Surrogate-model predictions for possibly hypothetical materials.

Formula, Symmetry, System, Theory, Remark, Result
InGa2F9, P321, "(11-22) surface, from the bulk band edges", ML-HSE06 hybrid DFT, -, valence band maximum below the vacuum level 12.06 eV
amorphous Hf57Al18Ti17Y8 oxide, -, -, ML-r2SCAN+rVV10, a learned potential made the glass, density ρ 7.38 g/cm³